ML-r²SCAN+rVV10 predicts that Ga3NTe3 [Cm, monoclinic] (at T = 300 K) has a median free path (heat carriers) of 41 nm.

ML-r²SCAN gives Hf2ScTi2Zn8Au8 [Pmn21] a magnetic moment of 0.000 μB/atom.

ML-r²SCAN predicts that Na3PtIn3O8 [R-3m, rhombohedral] has a birefringence of 0.378.

ML-r²SCAN+U+rVV10 gives NaMn3Cl8 [C2/m] a resistivity times mean free path along best axis of 58.9 ×10⁻¹⁶ Ω m².